formula & symmetry & case & method & energy to exchange two nearby atoms [eV] \\
\hline
ThSiSeS3 & C2 & paired Th-on-S and S-on-Th antisites, charge: 0 & ML-r²SCAN+rVV10 & 6.8 \\
Sr9Mg2Mn4O14 & C2/m & paired Mg-on-Mn and Mn-on-Mg antisites, charge: 0 & ML-r2SCAN & 0.1 \\
Ba6Au3Ca & P21/m & paired Au-on-Ca and Ca-on-Au antisites, charge: 0 & ML-r2SCAN & 0.5 \\
Zr2MoGa & P4/mmm & paired Ga-on-Mo and Mo-on-Ga antisites, charge: 0 & ML-r2SCAN & 0.8 \\
Hf3In2Ga & P-1 & paired Ga-on-In and In-on-Ga antisites, charge: 0 & ML-r2SCAN & 0.1 \\
Sc2Al3 & Fdd2 & Al and Sc on each other's sites, charge: 0 & ML-r2SCAN & 1.9 \\
calcium pyrotantalate (Ca2Ta2O7) & Cmc21 & paired Ca-on-Ta and Ta-on-Ca antisites, charge: 0 & ML-r2SCAN & 2.7 \\
La5In4Al & Pnma & paired La-on-Al and Al-on-La antisites, charge: 0 & ML-r2SCAN & 1.5 \\
ScPtGe2As5 & P-1 & paired Ge-on-Pt and Pt-on-Ge antisites, charge: 0 & ML-r2SCAN & 1.3 \\
zinc dicyanamide (ZnC4N6) & Pnma & paired C-on-Zn and Zn-on-C antisites, charge: 0 & ML-r2SCAN & 3.5 \\
Mg4Se3S & R3m & paired S-on-Se and Se-on-S antisites, charge: 0 & ML-r2SCAN & 0.0 \\
SbSeN & C2/m & N and Se on each other's sites, charge: 0 & ML-r2SCAN & 3.3 \\
YCu3Ru4O12 & Im-3 & paired Cu-on-Ru and Ru-on-Cu antisites, charge: 0 & ML-r2SCAN & 1.4 \\
W5MnIr6 & Pmm2 & paired W-on-Ir and Ir-on-W antisites, charge: 0 & ML-r2SCAN & 0.4 \\
Ge7Au2S9 & P21/m & paired S-on-Ge and Ge-on-S antisites, charge: 0 & ML-r²SCAN+rVV10 & 3.0 \\
InGaAs2 & I-42d & paired Ga-on-In and In-on-Ga antisites, charge: 0 & ML-r²SCAN+rVV10 & 0.1 \\
AlTi2 & Fd-3m & Ti and Al on each other's sites, charge: 0 & ML-r2SCAN & 1.2 \\
Hf7TiGa8Pd16 & P4/mmm & paired Hf-on-Ga and Ga-on-Hf antisites, charge: 0 & ML-r2SCAN & 0.7 \\
MoIn & Pnma & paired Mo-on-In and In-on-Mo antisites, charge: 0 & ML-r2SCAN & 1.8 \\
Ca3Sc9Sb4As6 & I4mm & paired Sc-on-Ca and Ca-on-Sc antisites, charge: 0 & ML-r²SCAN+rVV10 & 0.3 \\
Mn2CaGa & F-43m & Ca and Mn on each other's sites, charge: 0 & ML-r2SCAN & 0.9 \\
Pt3Cu2Zn & P-3m1 & Zn and Pt on each other's sites, charge: 0 & ML-r2SCAN & 0.5 \\
manganese aluminum germanide (MnAlGe) & P4/nmm & paired Al-on-Ge and Ge-on-Al antisites, charge: 0 & ML-r2SCAN & 0.6 \\
Ba2BeO3 & Immm & Ba and Be on each other's sites, charge: 0 & ML-r2SCAN & 4.4 \\